Machine-learning estimates, not calculations

compound & symmetry & case & method & result \\
\hline
monoclinic Ga2O3 & - & Si in place of one O atom paired with a H atom at an interstitial site & ML-HSE06 & binding energy (positive if they attract) (Fermi level at the conduction band's bottom) 1.83 eV \\
monoclinic HfO2 & P21/c & nearest-neighbour configuration of substitutional B on the Hf site and an extra Co atom between lattice sites & surrogate HSE06 & complex binding energy, B_Hf(-1) + Co_i(+1) → B_Hf–Co_i(0) 1.64 eV \\
c-In2O3 & - & S occupying one O site paired with Cl at a site normally held by O at nearest-neighbour distance & ML-HSE06 & binding energy in the neutral charge state 0.1 eV \\
w-AlN & - & Ag_Al-K_i complex & ML-predicted HSE06 & binding energy associated with Ag_Al(-2) + K_i(+1) → Ag_Al–K_i(-1) 1.58 eV \\